Estimates for ideal, clean interfaces

Compound; Theory; Remark; Work of separation [J m⁻²]
Mg₃Nb₆O₁₁ (10-10) (P-3m1) covered by CuPN₂ (110) (I-42d); ML-r2SCAN+rVV10; -; 2.83
ScNiBi (110) (F-43m) covered by CuAl (11-2) (C2/m); ML-r2SCAN+rVV10; this method failed a lab check: work of separation; 2.19
BaTiO₃ (100) (Amm2) covered by TiPtGe (100) (F-43m); ML-r2SCAN+rVV10; -; 1.48
YSi₂ (10-11) (P6/mmm) covered by V₂GaC (0001) (P6₃/mmc); ML-r2SCAN+rVV10; -; 3.7
Ge₄As₂Te₇ (0001) (R-3m) covered by V (100) (Im-3m); ML-r2SCAN+rVV10; this method failed a lab check: work of separation; 2.51
I4/m Nb5Se4(110) on P63/mmc WSe2(0001); ML-r2SCAN+rVV10; this method failed a lab check: work of separation; 0.29
FeAl₃Si₂ (110) (Pbcn) covered by Fe₃C (110) (Pnma); ML-r2SCAN+rVV10; -; 3.05
TbPO₄ (100) (I4₁/amd) covered by RbTmO₂ (0001) (R-3m); ML-r2SCAN+rVV10; -; 0.47